| crystal | method | remark | work of separation [J/m²] |
|---|---|---|---|
| bilayer SbAsO3 | ML-r²SCAN+rVV10 | this method failed a lab check | 0.358 |
| double-layer CoTe | ML-r²SCAN+rVV10 | this method failed a lab check | 0.368 |
| bilayer Zn2In2S5 | ML-r²SCAN+rVV10 | this method failed a lab check | 0.521 |
| double-layer ZnV2Se4 | ML-r²SCAN+rVV10 | this method failed a lab check | 0.361 |
| bilayer Zn(OH)2 | ML-r²SCAN+rVV10 | this method failed a lab check | 0.530 |
| double-layer InGeTe3 | ML-r²SCAN+rVV10 | this method failed a lab check | 0.264 |
| bilayer CuGaP2Te6 | ML-r²SCAN+rVV10 | this method failed a lab check | 0.302 |
| bilayer Sr(SH)2 | ML-r²SCAN+rVV10 | this method failed a lab check | 0.314 |
| double-layer Ni(OH)2 | ML-r²SCAN+rVV10 | this method failed a lab check | 0.643 |
| double-layer AlGeTe3 | ML-r²SCAN+rVV10 | this method failed a lab check | 0.249 |
| double-layer V2NiSe6 | ML-r²SCAN+rVV10 | this method failed a lab check | 0.365 |
| double-layer FeO(OH) | ML-r²SCAN+rVV10 | this method failed a lab check | 0.912 |
| double-layer Ta2AgTe4 | ML-r²SCAN+rVV10 | this method failed a lab check | 0.422 |
| double-layer PtI2 | ML-r²SCAN+rVV10 | this method failed a lab check | 0.313 |
| double-layer CaI2 | ML-r²SCAN+rVV10 | this method failed a lab check | 0.163 |
| double-layer Bi2SeS2 | ML-r²SCAN+rVV10 | this method failed a lab check | 0.273 |
| double-layer ZrGeTe4 | ML-r²SCAN+rVV10 | this method failed a lab check | 0.347 |
| double-layer VCl3 | ML-r²SCAN+rVV10 | this method failed a lab check | 0.199 |
| double-layer Zn3Te4 | ML-r²SCAN+rVV10 | this method failed a lab check | 0.316 |
| double-layer Ti5P2Se4 | ML-r²SCAN+rVV10 | this method failed a lab check | 0.389 |
| double-layer CoPSe3 | ML-r²SCAN+rVV10 | this method failed a lab check | 0.296 |
| bilayer SnF4 | ML-r²SCAN+rVV10 | this method failed a lab check | 0.472 |
| bilayer Sr2CuO2Br2 | ML-r²SCAN+rVV10 | this method failed a lab check | 0.297 |
| bilayer AgPd | ML-r²SCAN+rVV10 | this method failed a lab check | 0.449 |